amorphous Zr72B12Ir12Hf4; ML-DFT-r2SCAN (remark: a learned potential made the glass; the modulus is about 15% above a fully relaxed glass's); E 84 GPa
non-crystalline Na<sub>2</sub>O-doped SiO<sub>2</sub> (13 mol% Na<sub>2</sub>O); ML-r2SCAN+rVV10 (remark: a learned potential made the glass); E 57 GPa